Estimates for ideal, clean interfaces

According to surrogate r2SCAN+rVV10, cubic RhSi(111) deposited on hexagonal BaAg5(0001) has a work of separation (WoS) of 2.41 J m⁻².

According to surrogate r2SCAN+rVV10, β-DyH2(111) deposited on rhombohedral KSmS2(10-11) (remark: this method failed a lab check: work of separation) has a work of separation (WoS) of 0.77 J m⁻².

At the surrogate r2SCAN+rVV10 level, B2 NdHg(110) deposited on hexagonal MoP(10-10) shows a work of separation (WoS) of 2.43 J m⁻².

At the surrogate r2SCAN+rVV10 level, tetragonal Ti2N(111) deposited on orthorhombic CaSnO3(100) (remark: this method failed a lab check: work of separation) shows a work of separation (WoS) of 3.97 J m⁻².

According to surrogate r2SCAN+rVV10, R-3m NaScO2(10-14) on R-3m BaGeF6(10-10) has a work of separation (WoS) of 0.38 J m⁻².

According to surrogate r2SCAN+rVV10, monoclinic Te2O5(001) deposited on cubic Mg2Si(111) has a work of separation (WoS) of 1.25 J m⁻².

At the surrogate r2SCAN+rVV10 level, the Nb2O5(100) (B-type pentoxide structure)–Zn(0001) interface (remark: this method failed a lab check: a work of adhesion's change between two substrates) shows an interfacial cleavage energy of 0.55 J m⁻².

According to surrogate r2SCAN+rVV10, the CaMoO4(001) (scheelite structure)–Ir(001) interface (remark: this method failed a lab check: a work of adhesion's change between two substrates) has an interfacial cleavage energy of 1.18 J m⁻².

According to surrogate r2SCAN+rVV10, orthorhombic NiSi(011) deposited on hexagonal ZrNi3(10-10) has a work of separation (WoS) of 4.04 J m⁻².

At the surrogate r2SCAN+rVV10 level, cubic V3Ge(111) deposited on tetragonal Co2B(101) shows a work of separation (WoS) of 4.72 J m⁻².

According to surrogate r2SCAN+rVV10, fcc Cu(111) deposited on tetragonal TaP(001) has a work of separation (WoS) of 4.22 J m⁻².

According to surrogate r2SCAN+rVV10, tetragonal Ta2Ni(211) deposited on rhombohedral Pd20Te7(11-20) has a work of separation (WoS) of 4.28 J m⁻².

At the surrogate r2SCAN+rVV10 level, rhombohedral KTbS2(10-14) deposited on tetragonal BaHfN2(001) shows a work of separation (WoS) of 1.06 J m⁻².

According to surrogate r2SCAN+rVV10, tetragonal WSi2(110) deposited on tetragonal BaO2(001) (remark: this method failed a lab check: work of separation) has a work of separation (WoS) of 2.26 J m⁻².

At the surrogate r2SCAN+rVV10 level, full-Heusler Co2FeSi(110) deposited on cubic CoGa(110) shows a work of separation (WoS) of 4.17 J m⁻².

At the surrogate r2SCAN+rVV10 level, hexagonal Zr(10-10) deposited on tetragonal LuVO4(110) (remark: this method failed a lab check: work of separation) shows a work of separation (WoS) of 3.46 J m⁻².

At the surrogate r2SCAN+rVV10 level, hexagonal MnBi(10-10) deposited on body-centered cubic Ta(110) shows a work of separation (WoS) of 2.43 J m⁻².

According to surrogate r2SCAN+rVV10, orthorhombic CrB(111) deposited on tetragonal FePt(101) has a work of separation (WoS) of 3.89 J m⁻².

At the surrogate r2SCAN+rVV10 level, TiO2(112) (I41/amd) deposited on hexagonal MgTe(11-20) shows a work of separation (WoS) of 0.78 J m⁻².

According to surrogate r2SCAN+rVV10, orthorhombic NbB(010) deposited on rhombohedral RbDyO2(10-14) (remark: this method failed a lab check: work of separation) has a work of separation (WoS) of 1.78 J m⁻².

According to surrogate r2SCAN+rVV10, cubic Ca3SnO(110) deposited on rhombohedral CuAlO2(01-12) has a work of separation (WoS) of 0.82 J m⁻².

At the surrogate r2SCAN+rVV10 level, tetragonal SrS2(001) deposited on SiC(100) (F-43m) shows a work of separation (WoS) of 3.87 J m⁻².

At the surrogate r2SCAN+rVV10 level, P21/c Pd7Se2(10-1) on Pm-3m LaAlO3(100) (remark: this method failed a lab check: work of separation) shows a work of separation (WoS) of 1.45 J m⁻².

According to surrogate r2SCAN+rVV10, L12 ScRh3(110) deposited on tetragonal BaAu2O4(112) (remark: this method failed a lab check: work of separation) has a work of separation (WoS) of 4.19 J m⁻².